Properties predicted by machine learning for possibly hypothetical materials (not first-principles results)

ML-r²SCAN run on silver lead oxide (Ag5Pb2O6) (space group P-31m) finished: states at the Fermi level = 0.138 per eV per atom